# Output of a DFT surrogate (not simulated directly)

crystal	space group	functional	m<sub>h</sub>* [m_e]
TlCuZrSe<sub>3</sub>	Cmcm	ML-r²SCAN+rVV10	0.54
Ga<sub>4</sub>Ti<sub>3</sub>O<sub>12</sub>	P1	ML-r2SCAN meta-GGA	5.7